formula & space group & theory & zero-frequency electronic refractive index \\
\hline
sodium tetraiodoindate & P2$_1$2$_1$2$_1$ & ML-r2SCAN+rVV10 shifted to the HSE06 gap & 2.05 \\
Rb2HfI2Cl4 & C2/m & ML-r2SCAN+rVV10 shifted to the HSE06 gap & 1.88 \\
Sr$_2$TeO$_4$ & Pbca & ML-r2SCAN+U shifted to the HSE06 gap & 1.96 \\
MnCdAsBr & I$\bar{4}$2d & ML-r2SCAN+rVV10 shifted to the HSE06 gap & 2.52 \\
ScVNi$_2$Sn$_2$ & Pmn2$_1$ & ML-r2SCAN shifted to the HSE06 gap & 4.74 \\
Sr$_3$Ni$_2$O$_5$ & Immm & ML-r2SCAN+U shifted to the HSE06 gap & 2.12 \\
Rb3LuBi2Se6 & C2/m & ML-r2SCAN+rVV10 shifted to the HSE06 gap & 2.72 \\
Ra3Ag2Fe2O5S2 & I4/mmm & ML-r2SCAN shifted to the HSE06 gap & 2.37 \\
NaFe(HPO$_3$)$_2$ & I$\bar{4}$2d & ML-r2SCAN+U shifted to the HSE06 gap & 1.66 \\
Ba$_2$NF & R$\bar{3}$m & ML-r2SCAN+rVV10 shifted to the HSE06 gap & 2.20 \\
NaAgCoI$_4$ & I$\bar{4}$ & ML-r2SCAN+U+rVV10 shifted to the HSE06 gap & 1.95 \\
Rb3Sc2UTe6 & C2/m & ML-r2SCAN+rVV10 shifted to the HSE06 gap & 2.66 \\
NaRaTiNbO$_6$ & F$\bar{4}$3m & ML-r2SCAN shifted to the HSE06 gap & 2.29 \\
RbInBr$_4$ & P2$_1$/c & ML-r2SCAN+rVV10 shifted to the HSE06 gap & 1.78 \\
Ba$_2$ZrO$_4$ & Pbam & ML-r2SCAN shifted to the HSE06 gap & 1.97 \\
tristrontium aluminate & P2$_1$ & ML-r2SCAN+rVV10 shifted to the HSE06 gap & 1.70 \\
La$_2$PO$_4$ & Cm & ML-r2SCAN+U shifted to the HSE06 gap & 2.15 \\
C11H15W3OS & P-1 & ML-r2SCAN+rVV10 shifted to the HSE06 gap & 2.16 \\
Li$_5$Co$_4$MnO$_{10}$ & P$\bar{1}$ & ML-r2SCAN+U shifted to the HSE06 gap & 2.24 \\
Ba$_2$LaPaO$_6$ & P2$_1$/c & ML-r2SCAN shifted to the HSE06 gap & 1.93 \\
LiPb$_2$Br$_5$ & I4/mcm & ML-r2SCAN+rVV10 shifted to the HSE06 gap & 2.24 \\
Sr$_3$Ca$_3$Pb$_2$O$_8$ & R3m & ML-r2SCAN shifted to the HSE06 gap & 2.10 \\
Y2AgAuSe4 & P-6m2 & ML-r2SCAN+rVV10 shifted to the HSE06 gap & 2.42 \\
RbPb$_2$Br$_5$ & I4/mcm & ML-r2SCAN shifted to the HSE06 gap + SOC & 2.22 \\